Approximate values from a learned model for real and hypothetical materials (not calculations)

formula; space group; case; functional; remark; result
FrGaHP3O10; C2, no. 5; -; ML-r²SCAN, averaged at 300 K, over all directions; -; mean hole mass 8.0 mₑ
amorphous Hf58Sc27La15 oxide; -; -; ML-r²SCAN+rVV10; a learned potential made the glass; formation energy -3.77 eV/atom
Y3P2Te; Immm, no. 71; -; ML-r²SCAN+rVV10; -; predicted band gap 0.00 eV
Ge2As2Te5 (0001)/BaMg2P2 (0001) heterostructure; -; -; ML-r²SCAN+rVV10 with HSE06 band edges; -; valence offset (film less substrate) -0.06 eV
LiAsSe2; R-3m, no. 166; -; ML-r²SCAN and r²SCAN+rVV10; -; electronic permittivity 14.8
a-Sr0.67Al0.23Si0.1O1.215; -; -; ML-HSE06; a learned potential made the glass; predicted gap with tail states 4.43 eV
C9H13Ga; P-1, no. 2; -; ML-HSE06; -; predicted band gap 4.49 eV
amorphous Hf57C20H19O4 at 2.116 g/cm³; -; -; ML-r²SCAN+rVV10; a learned potential made the glass; Young's modulus 141 GPa
Co(0001) on TiO2(110) (rutile structure); -; -; ML-r²SCAN+rVV10 with HSE06 band edges; -; electron barrier 0.46 eV
Lu2SiO5; P21/c, no. 14; -; ML-HSE06; -; electronic permittivity 3.32
CuAu (101) on top of zircon-structured ZrSiO4 (101); -; -; ML-r²SCAN+rVV10 with HSE06 band edges; -; electron barrier 3.38 eV
Nb6NS2; C2/m, no. 12; V_N^{0} defect, N-rich growth conditions; ML-r²SCAN; -; formation energy 2.63 eV
amorphous Si71C21O8 at 2.239 g/cm³; -; -; ML-r²SCAN+rVV10; a learned potential made the glass; Young's modulus 118 GPa
Al (111) on top of andalusite-structured Al2SiO5 (101); -; -; ML-r²SCAN+rVV10 with HSE06 band edges; -; electron barrier 2.25 eV
Ba0.5Sr0.5ZrO3/BaSn0.5Ti0.5O3 (substrate: SrZr0.25Sn0.75O3(001)); -; -; an ML model of a dielectric-dependent hybrid with spin–orbit coupling; this method failed a lab check; electron barrier from the first layer into the second -0.50 eV
TaON; P21/c, no. 14; -; ML-r²SCAN; -; static dielectric constant 25.3